Output of a DFT surrogate for possibly hypothetical materials (not first-principles results):

1. non-crystalline Sb₀.₀₆P₀.₃₄Te₀.₆: ML-r2SCAN+rVV10 (remark: a learned potential made the glass) density 5.0 g/cm³
2. non-crystalline AlSiHfOxNy (Al:Si:Hf = 66:28:6, O:N = 48:52): ML-r2SCAN+rVV10 (remark: a learned potential made the glass) density 3.6 g/cm³
3. non-crystalline Si₀.₅₆Al₀.₃₃Zr₀.₁₁O₁.₈₃₅: ML-r2SCAN+rVV10 (remark: a learned potential made the glass) density 2.8 g/cm³
4. non-crystalline Fe₀.₇₁Nb₀.₁₁B₀.₀₄Se₀.₁₄: ML-DFT (r2SCAN) (remark: a learned potential made the glass) density 7.4 g/cm³
5. non-crystalline Zr₀.₅₂Ti₀.₃₁Ba₀.₁₇O₁.₈₃: ML-r2SCAN+rVV10 (remark: a learned potential made the glass) density 5.0 g/cm³
6. non-crystalline SiMgOxNy (Si:Mg = 71:29, O:N = 29:71): ML-r2SCAN+rVV10 (remark: a learned potential made the glass) density 2.9 g/cm³
7. non-crystalline AlBSiOxNy (Al:B:Si = 74:18:8, O:N = 50:50): ML-r2SCAN+rVV10 (remark: a learned potential made the glass) density 2.9 g/cm³
8. non-crystalline Si₀.₅Zr₀.₂₅Al₀.₂₅O₁.₈₇₅: ML-r2SCAN+rVV10 (remark: a learned potential made the glass) density 3.2 g/cm³
9. non-crystalline Si₀.₁₃Te₀.₆₁Se₀.₂₆: ML-r2SCAN+rVV10 (remark: a learned potential made the glass) density 4.9 g/cm³
10. amorphous Ti59La26Bi9Pb6 oxide: ML-r2SCAN+rVV10 (remark: a learned potential made the glass) density 5.5 g/cm³
11. non-crystalline Ga₀.₃₄Ge₀.₂Se₀.₄₆: ML-r2SCAN+rVV10 (remark: a learned potential made the glass) density 4.9 g/cm³
12. non-crystalline Mg₀.₈₈La₀.₁₂O₁.₀₆: ML-r2SCAN+rVV10 (remark: a learned potential made the glass) density 3.6 g/cm³